Source of all values: a machine-learned model estimating the named method's output, not calculations or measurements. Some random noise has been added.

The ML-predicted r2SCAN value of the relaxed work of separation for Ir(111) on ZrO2(101) (tetragonal zirconia structure) with 4.4 atoms of O per square nanometre trapped beneath the film (remark: not checked against measurements) is about 0.7 J/m².
In the ML-predicted r2SCAN description of a film of Zn(0001) on C-ended WC(0001) (tungsten carbide structure) with 3.9 atoms of S per square nanometre at the interface (remark: not checked against measurements), the relaxed adhesion energy (work per area to split the interface, minimized over which surface keeps the impurity) is 1.73 J/m2.
The work of separation (relaxed separated slabs minus the joined interface, per unit area, with the impurity on its preferred side) that ML-predicted r2SCAN+rVV10 assigns to the Ni(001)/polar orthorhombic hafnia-type ZrO2(100) junction incorporating O at 1/3 monolayer coverage (remark: this method failed a lab check: a work of adhesion's change between two substrates) is about 1.6 J/m2.
At the ML-predicted r2SCAN level, the relaxed work of separation (cost per unit area of detaching the film, with the impurity on the more favourable face) for a layer of Ta(110) on a substrate of baddeleyite-type HfO2(-111) with Mg at 3/4 monolayer coverage sandwiched between them (remark: not checked against measurements) is 1.2 J/m2.
Estimated relaxed work of separation (cost per unit area of detaching the film, with the impurity on the more favourable face) for Rh(111)/OsO2(101) (rutile structure) with Cl at a coverage of 0.13 ML between film and substrate (remark: this method has passed no lab check, and failed one on pairs that react) (ML-predicted r2SCAN+rVV10): 1.3 J/m².
In the ML-predicted r2SCAN description of the interface between Ru(0001) and MgGa2O4(001) (spinel structure) containing F at a dose of 1.1e15 cm^-2 (remark: not checked against measurements), the relaxed film-substrate work of separation is 0.36 J/m².
The ML-predicted r2SCAN+rVV10 data give the relaxed separation work for the interface between Al3Sc(111) and TiSi2(010) (C49 structure) containing H impurities at 9.7e14 cm⁻² (remark: this method has passed no lab check, and failed one on pairs that react) as 1.6 J/m².
As for the RuAl(110)-on-YF3(001) (β-YF3 structure) interface carrying F at 8.0 atoms per nm² (remark: this method failed a lab check: a work of adhesion's change between two substrates), the work of adhesion (energy per area to part the interface into relaxed surfaces, leaving the impurity where the energy is lower) with ML-predicted r2SCAN+rVV10 comes out at 0.71 J/m².
The ML-predicted r2SCAN data give the work of separation (relaxed separated slabs minus the joined interface, per unit area, with the impurity on its preferred side) for an overlayer of Pd(001) on SrMoO3(110) (cubic perovskite structure) with 10.1 atoms/nm² of P at the buried interface (remark: not checked against measurements) as 1.2 J/m2.
For the relaxed film-substrate work of separation for the Ir(001)-on-Nb2C(01-11) (anti-CdI2 structure) interface carrying 2.8 atoms of B per square nanometre (remark: not checked against measurements), the ML-predicted r2SCAN value is 4.08 J/m².
